ML-HSE gives triclinic MnC₆O₆Na₂H₆S₂Br₆ in P1̄, #2 a predicted band gap of 4.0 eV.

ML-r²SCAN+rVV10 with HSE06 band edges predicts that Ca₂SnO₄ (010) covered by TiN (100) (remark: this method failed a lab check) has an electron barrier of 0.6 eV.